Values estimated by a neural network (not simulated directly).

## HfOs/ZnO(0001)
ML-r²SCAN with HSE06 band edges results
remark: this method failed a lab check
φ_Bn: -0.70 eV

## film of ThRh3(110) [Pm-3m] on ZnS(0001)A [P6_3mc]
ML-r²SCAN+rVV10 with HSE06 band edges results
remark: this method failed a lab check
φ_Bn: 1.72 eV